# Properties predicted by machine learning for possibly hypothetical materials

## CsTi2SbS6 (P-3), (0001) surface
ML-r²SCAN results
valence band maximum below the vacuum level: 3.32 eV

## junction between NaTa0.75Sb0.25O3 and PbGeO3, coherently strained to (001)-oriented LSAT
an ML model of a dielectric-dependent hybrid+SOC results
remark: this method failed a lab check
hole barrier from NaTa0.75Sb0.25O3 into PbGeO3: -1.44 eV